Surrogate-model predictions

compound	method	work of separation [J/m²]
F-43m YPtSb(110) on P3221 SiO2(10-11)	ML-predicted r2SCAN+rVV10	2.39